| compound | symmetry | theory | result |
|---|---|---|---|
| C$_{9}$H$_{6}$BrClSe | P2$_{1}$/c, No. 14 | ML-r²SCAN+rVV10 | valence-band hole effective mass 4.9 m₀ |
| Sm$_{9}$Bi$_{3}$Sb$_{4}$O$_{24}$ | P6$_{3}$, No. 173 | ML-r²SCAN | valence-band hole effective mass 5.2 m₀ |
| ordered Sn$_{0.5}$Ge$_{0.5}$S | Pmn2$_{1}$, No. 31 | ML-r²SCAN | valence-band hole effective mass 0.48 m₀ |
| C$_{26}$H$_{34}$N$_{2}$O$_{4}$ | P2$_{1}$/m, No. 11 | ML-r²SCAN+rVV10 | valence-band hole effective mass 8.3 m₀ |
| Sr$_{2}$CuF$_{6}$ | Pba2, No. 32 | ML-r²SCAN | valence-band hole effective mass 37 m₀ |
| Ga$_{2}$VAsO$_{8}$ | Cmmm, No. 65 | ML-r²SCAN+U | valence-band hole effective mass 1.71 m₀ |
| Cs$_{2}$Zn$_{4}$Sb$_{4}$O$_{15}$ | C2/c, No. 15 | ML-r²SCAN | valence-band hole effective mass 6.4 m₀ |
| Sr2La4Sn3C15 | F-43m | ML-HSE06 with spin-orbit coupling where it matters, averaged at 300 K | direction-averaged hole mass from HSE06 0.65 m₀ |
| Ho$_{3}$SbSe$_{3}$ | P2$_{1}$/c, No. 14 | ML-r²SCAN+rVV10 | valence-band hole effective mass 0.36 m₀ |
| BiAuMo2O8 | C2/m | ML-r²SCAN+rVV10, averaged at 300 K | average hole effective mass 2.76 m₀ |
| KScSiSe$_{4}$ | P2$_{1}$, No. 4 | ML-r²SCAN+rVV10 | valence-band hole effective mass 0.94 m₀ |
| Cs3NpPu2Se6 | C2/m | ML-r²SCAN+rVV10 | valence-band hole effective mass 2.29 m₀ |
| cobalt nickel cyclotetraphosphate (NiCoP$_{4}$O$_{12}$) | C2/c, No. 15 | ML-r²SCAN+U | valence-band hole effective mass 17.8 m₀ |
| Cu$_{3}$Ga$_{3}$Si$_{5}$P$_{8}$Ba$_{4}$ | P1, No. 1 | ML-HSE06 with spin-orbit coupling where it matters, averaged at 300 K, over all directions | direction-averaged hole mass from HSE06 0.51 m₀ |
| NaRhO$_{2}$ | R-3m, No. 166 | ML-r²SCAN | valence-band hole effective mass 4.2 m₀ |
| C$_{10}$H$_{10}$F$_{4}$N$_{3}$NbO | Cc, No. 9 | ML-r²SCAN+rVV10 | valence-band hole effective mass 7.9 m₀ |
| K$_{6}$InP$_{3}$ | P1, No. 1 | ML-r²SCAN+rVV10 | valence-band hole effective mass 6.1 m₀ |
| Ca$_{3}$TaMnFeO$_{8}$ | P-1, No. 2 | ML-r²SCAN+U | valence-band hole effective mass 3.18 m₀ |
| C$_{10}$F$_{12}$O$_{3}$ | P2$_{1}$, No. 4 | ML-r²SCAN+rVV10 | valence-band hole effective mass 11.5 m₀ |
| Mn$_{3}$In$_{12}$Fe$_{8}$NiO$_{36}$ | P-1, No. 2 | ML-r²SCAN+U | valence-band hole effective mass 5.1 m₀ |
| Li$_{2}$YS$_{3}$ | P-1, No. 2 | ML-r²SCAN | valence-band hole effective mass 1.38 m₀ |
| K$_{2}$TeS$_{4}$ | P-4m2, No. 115 | ML-r²SCAN+rVV10 | valence-band hole effective mass 1.36 m₀ |
| Ra$_{6}$Sc$_{4}$Te$_{3}$S$_{9}$ | Pbcm, No. 57 | ML-r²SCAN+rVV10 | valence-band hole effective mass 0.89 m₀ |
| KAgPdF$_{6}$ | P312, No. 149 | ML-r²SCAN | valence-band hole effective mass 23.9 m₀ |
| Mn(CO$_{3}$)(SO$_{4}$) | P2$_{1}$/m, No. 11 | ML-r²SCAN+U+rVV10 | valence-band hole effective mass 9.5 m₀ |
| Nd2SnS5 | Pbam | ML-r²SCAN | valence-band hole effective mass 0.81 m₀ |
| C$_{8}$H$_{18}$I$_{4}$Hf$_{2}$ | P-1, No. 2 | ML-r²SCAN+rVV10 | valence-band hole effective mass 4.1 m₀ |
| K$_{3}$ZnH$_{5}$ | I4/mcm, No. 140 | ML-r²SCAN | valence-band hole effective mass 1.49 m₀ |
| BaSrCdSi2O7 | P21 | ML-r²SCAN | valence-band hole effective mass 4.8 m₀ |
| CsCdAsBr$_{6}$ | P312, No. 149 | ML-r²SCAN+rVV10 | valence-band hole effective mass 12.8 m₀ |
| ordered Cs$_{0.5}$K$_{0.5}$Cl | R-3m, No. 166 | ML-r²SCAN+rVV10 | valence-band hole effective mass 3.9 m₀ |
| K$_{9}$Na$_{3}$Mg$_{2}$Te$_{8}$ | I4mm, No. 107 | ML-r²SCAN+rVV10, without spin-orbit coupling, averaged at 300 K, over all directions | average hole effective mass 2.82 m₀ |